Surrogate-model predictions for real and hypothetical materials.

With ML-r²SCAN+rVV10, we obtain for the (111) SnZn2Sc surface (P4/mmm) a specific surface energy of 1.21 J m-2.
Calculations on Ga3ZnCu3 (Pca21) with ML-r²SCAN yield a plasma frequency ωp of 6.69 eV.
Calculations on GeSb glass (atomic ratio Ge:Sb = 17:83) with ML-r²SCAN+D3 (remark: a learned potential made the glass) yield a form. energy of 0.00 eV/atom.
Calculations on RhTe2 on AlGaN2 (000-1) with ML-r²SCAN with HSE06 band edges (remark: this method failed a lab check) yield an n-type Schottky barrier of 3.04 eV.
With ML-r²SCAN+rVV10, we obtain for Na(110) on YF3(010) (β-YF3 structure) (remark: this method failed a lab check) an interfacial cleavage energy of 0.29 J m-2.
Calculations on a hexagonal V2AlC (0001)/cubic RbF (100) Schottky contact with ML-r²SCAN+rVV10 with HSE06 band edges (remark: this method failed a lab check) yield an n-type Schottky barrier of 1.43 eV.
With ML-r²SCAN+rVV10, we obtain for the (11-22) K6Se2S surface (P31m) a specific surface energy of 0.31 J m-2.
Calculations on IrGa on Cd2SeTe (001) with ML-r²SCAN yield a γ_int of 0.72 J m-2.
Calculations on amorphous Y57Fe43 oxide with ML-r²SCAN with HSE06's shift (remark: a learned potential made the glass; this method failed a lab check) yield an estimated Tauc band gap of 4.27 eV.
Calculations on Ge–Ti–O–N glass (26.3 at.% Ge, 14.1 at.% Ti, 17.3 at.% O and 42.3 at.% N) with ML-r²SCAN with HSE06's shift (remark: a learned potential made the glass; this method failed a lab check) yield an estimated Tauc band gap of 2.94 eV.
With ML-r²SCAN, we obtain for the (001) surface of MgWS4 (C2/m) an ionization potential of 6.54 eV.
Calculations on amorphous Al57Si43 oxynitride with 33% N with ML-r²SCAN (remark: a learned potential made the glass) yield an estimated band gap including tail states of 3.41 eV.
With ML-HSE06 + SOC, we obtain for the interface of Si1−xGex (x = 0.78125) with Si1−xGex (x = 0.375), (001) orientation, at the in-plane lattice constant of Si (remark: this method failed a lab check) a conduction band offset ΔEc (positive if lower in Si0.21875Ge0.78125) of -0.16 eV.
Calculations on Ta3B4 on Ge (110) with ML-r²SCAN with HSE06 band edges (remark: this method failed a lab check) yield an n-type Schottky barrier of 0.51 eV.
Calculations on Al–B–O–N glass (24.9 at.% Al, 18.8 at.% B, 38.3 at.% O and 18 at.% N) with ML-r²SCAN (remark: a learned potential made the glass) yield a static dielectric constant of 7.32.
Calculations on ordered K0.5Na0.5LiMnCl6 (C2) with ML-r²SCAN+U+rVV10 yield a mh* of 5.1 m0.
With ML-HSE06, we obtain for Hf15SiO32 (I-42m) an estimated energy band gap of 6.19 eV.
With ML-r²SCAN+rVV10, we obtain for In and As on each other's sites in ordered InAs0.25P0.75 (P-43m) (charge: 0) a defect formation energy E_form of a closely spaced antisite pair of 2.71 eV.
Calculations on CdCa4Te5 (I-4) with ML-HSE06 yield an estimated energy band gap of 3.26 eV.
Calculations on a bilayer of MnIrS4 with ML-r²SCAN+rVV10 (remark: this method failed a lab check) yield a reversible work of separation per unit interface area of 0.376 J m-2.
With ML-r²SCAN, we obtain for the a-SiO2/a-HfO2 heterostructure with a ternary oxide interlayer of 75 cation% B and 25 cation% Ga (remark: a learned potential made the glass; this method failed a lab check; the HfO2 is largely crystalline) a ΔVt of -0.067 V.
With ML-HSE06 + SOC, we obtain for the interface of CdTe with Cd0.4375Mg0.5625S0.25Se0.75, (001) orientation, at the in-plane lattice constant of Zn0.125Cd0.875Te (remark: this method failed a lab check) a valence band offset ΔEv (positive if lower in Cd0.4375Mg0.5625S0.25Se0.75) of 0.92 eV.
With ML-HSE06, we obtain for a Ca-on-Bi substitution (CaBi) in AlBiBa2O6 (P63mc) (remark: further charges may be stable) a charge-state transition level (+1/0) referenced to the VBM of 0.61 eV.
With ML-r²SCAN, we obtain for Ir2P on InGaP2 (001) a γ_int of 0.71 J m-2.